Rough figures, taken from calculations and perturbed at random

[approximate HSE06] C [Fd-3m], Ge on the C sublattice paired with Ge occupying one C site at nearest-neighbour distance: pair binding energy for a Fermi level at the conduction band's bottom = -2.51 eV